Output of a DFT surrogate (not calculations):

tetragonal Ge5TeS9 (P-4), N on the Te site (NTe), at the allowed chemical potentials that minimize its formation energy
functional: ML-r2SCAN+rVV10 with HSE06 band edges
remark: further charges may be stable
formation energy with the Fermi level at midgap: 2.4 eV

monoclinic Cu3Be2B3Te8 (Pc), Be on the B site (BeB), at the allowed chemical potentials that minimize its formation energy
functional: ML-r2SCAN+rVV10 with HSE06 band edges
remark: further charges may be stable
formation energy with the Fermi level at midgap: -0.7 eV

rhombohedral CdAlAsSe (R3m), Li on the Se site (LiSe), at the allowed chemical potentials that minimize its formation energy
functional: ML-r2SCAN+rVV10 with HSE06 band edges
remark: further charges may be stable
formation energy with the Fermi level at midgap: 1.3 eV

monoclinic KTl7U2O10 (Cm), Cl on the O site (ClO)
functional: an ML model of the study of a defect (r2SCAN, against HSE06's band edges)
remark: further charges may be stable
defect formation energy (DFE) with EF at the center of the band gap, under defect-favoring growth conditions: 1.2 eV

MgBeSe2 (I-42d), interstitial Se, in the growth that favours it most
functional: ML-r2SCAN+rVV10 with HSE06 band edges
remark: further charges may be stable
formation energy with the Fermi level at midgap: 1.9 eV

orthorhombic Ba2VO3N (Pnma), Ba self-interstitial (Ba_i), at the allowed chemical potentials that minimize its formation energy
functional: ML-r2SCAN with HSE06 band edges
remark: further charges may be stable
formation energy with the Fermi level at midgap: 3.6 eV

NaAlZrO4 (Pnma), Na vacancy
functional: an ML model of the study of a defect (r2SCAN, against HSE06's band edges, with one trapped carrier's self-interaction removed)
remark: further charges may be stable
defect formation energy (DFE) with EF at the center of the band gap, under defect-favoring growth conditions: 0.2 eV

Ca3GeO (R-3m), interstitial H
functional: an ML model of the study of a defect (r2SCAN, against HSE06's band edges)
remark: further charges may be stable
defect formation energy (DFE) with EF at the center of the band gap, under defect-favoring growth conditions: 0.9 eV